Properties predicted by machine learning for materials that may not exist

ML-r2SCAN+rVV10 run on Bi8Co3Sr4 [P-4m2, tetragonal] finished: estimated band gap = 0.0 eV